Estimates, from a fitted model

# ML-estimated bandgap [eV]; ML-estimated Debye temperature [K]; ML-estimated thermal conductivity [W/(m K)]
Sr₅Nd₈Mn₄O₂₁ = 2.8 375 2.10
EuZn3Fe4O12 = 1.0 531 4.61
MnAl₂Te₄ = 2.3 199 2.59
Na₂SnH₂PbS₅ = 2.3 189 0.69
Li2MgGe = 0.9 463 3.43
Na₂Al₂GeTe₆ = 1.5 153 0.79
Zn(BSe₂)₂ = 3.1 324 6.3
NaCaH3 = 4.7 531 5.3
Ta₂PdS₅.₉₂Se₀.₀₈ = 0.8 238 12.7
CsAlSe₂ = 3.7 137 1.04
ZnIn₈Te₁₂.₉S₀.₁ = 1.1 166 1.11
Cu7GeTe0.05Se4.95I = 1.3 222 0.89
Ca₀.₆Cd₀.₄F₂ = 8.2 404 2.95
YAgSnS₄ (P2₁/c) = 1.7 241 1.08
Y₅Tl₃Se₃O₆ = 2.2 253 1.74
Fe₀.₁Sc₁.₉O₃ = 4.1 665 9.0